compound & functional & unrelaxed W$_{sep}$ [J/m²] \\
\hline
1L-WSSe (Se side down)/zirconium carbide (100) & ML-r2SCAN+rVV10 & 0.5 \\
1L-MoSe$_2$/zinc (0001) & ML-r2SCAN+rVV10 & 0.5 \\
monolayer WSi2N4 on Mg(10-10) & ML-r2SCAN+rVV10 & 0.2 \\
1L-BiOI/tantalum nitride (110) & ML-r2SCAN+rVV10 & 1.2 \\
1L-MoSi$_2$N$_4$/molybdenum disilicide (110) & ML-r2SCAN+rVV10 & 0.4 \\
monolayer GaTe on Ga(010) & ML-r2SCAN+rVV10 & 0.4 \\
1L-HfS$_2$/nickel ditelluride & ML-r2SCAN+rVV10 & 0.3 \\
1L-MoSSe (S side down)/aluminum (111) & ML-r2SCAN+rVV10 & 0.5 \\
1L-arsenene/titanium (0001) & ML-r2SCAN+rVV10 & 4.2 \\
1L-TiS$_3$/nickel ditelluride & ML-r2SCAN+rVV10 & 0.3 \\
monolayer α-In2Se3 (tetrahedral In down) on MoSi2(110) & ML-r2SCAN+rVV10 & 1.4 \\
1L-InSe/HfSiS & ML-r2SCAN+rVV10 & 0.3 \\
1L-InSe/ruthenium (11$\bar{2}$0) & ML-r2SCAN+rVV10 & 4.3 \\
1L-BiOI/antimony (0001) & ML-r2SCAN+rVV10 & 0.2 \\
1L-PdS$_2$/CuZn (110) & ML-r2SCAN+rVV10 & 1.0 \\
monolayer SnO on W(110) & ML-r2SCAN+rVV10 & 1.9 \\
1L-SnO/vanadium (110) & ML-r2SCAN+rVV10 & 1.8 \\
1L-BiOI/gold (100) & ML-r2SCAN+rVV10 & 0.5 \\
1L-MoS$_2$/cobalt (10$\bar{1}$0) & ML-r2SCAN+rVV10 & 1.4 \\
1L-TiS$_3$/zirconium silicon selenide & ML-r2SCAN+rVV10 & 0.3 \\
monolayer WSSe (Se side down) on Au(110) & ML-r2SCAN+rVV10 & 0.7 \\
1L-BiOI/indium (101) & ML-r2SCAN+rVV10 & 0.3 \\
1L-antimonene/nickel disilicide (111) & ML-r2SCAN+rVV10 & 0.8 \\
1L-PbI$_2$/titanium ditelluride & ML-r2SCAN+rVV10 & 0.2 \\
monolayer ZrSe3 on TiTe2 & ML-r2SCAN+rVV10 & 0.3 \\
1L-InSe/titanium nitride (100) & ML-r2SCAN+rVV10 & 0.6 \\
1L-MoS$_2$/ruthenium (11$\bar{2}$0) & ML-r2SCAN+rVV10 & 2.3 \\
1L-HfSe$_2$/iridium ditelluride & ML-r2SCAN+rVV10 & 0.3 \\
1L-h-BN/tantalum carbide (100) & ML-r2SCAN+rVV10 & 0.4 \\
monolayer PbI2 on TiN(110) & ML-r2SCAN+rVV10 & 1.6 \\
monolayer h-BN on In(101) & ML-r2SCAN+rVV10 & 0.3 \\
1L-MoSi$_2$N$_4$/rhenium (10$\bar{1}$0) & ML-r2SCAN+rVV10 & 0.5 \\